{"formula": "V2AlC/4H-SiC (000-1) contact", "xc": "ML-r2SCAN with HSE06 band edges", "remark": "this method failed a lab check", "ΦBn [eV]": 0.69}
{"formula": "Ti2AlN/ZnO (0001) contact", "xc": "ML-r2SCAN with HSE06 band edges", "remark": "this method failed a lab check", "ΦBn [eV]": -0.58}
{"formula": "TaPd3 on BP(110)", "xc": "ML-r2SCAN with HSE06 band edges", "remark": "this method failed a lab check", "ΦBn [eV]": 1.30}
{"formula": "Y5Sn3 on SiGe(110)", "xc": "ML-r2SCAN with HSE06 band edges", "remark": "this method failed a lab check", "ΦBn [eV]": 0.55}
{"formula": "HfRu/Si (111) contact, with As segregated at the interface", "xc": "ML-r2SCAN with HSE06 band edges", "remark": "this method failed a lab check", "ΦBn [eV]": 0.37}
{"formula": "ScPd2Ga/AlN (0001) contact", "xc": "ML-r2SCAN with HSE06 band edges", "remark": "this method failed a lab check", "ΦBn [eV]": 2.84}
{"formula": "Hf4CuSi4/AlN (0001) contact", "xc": "ML-r2SCAN with HSE06 band edges", "remark": "this method failed a lab check", "ΦBn [eV]": 2.42}
{"formula": "TaAl3 on O-terminated diamond(111)", "xc": "ML-r2SCAN with HSE06 band edges", "remark": "this method failed a lab check", "ΦBn [eV]": 3.05}